ML-r2SCAN with HSE06 band edges predicts that H at an interstitial site in MgB7 (Imma) (in the growth limit that most favours this defect) (remark: further charges may be stable) has a formation energy with Fermi level in mid gap of 1.03 eV.

ML-r²SCAN gives B2PS (P-3m1) a static dielectric constant of 6.9.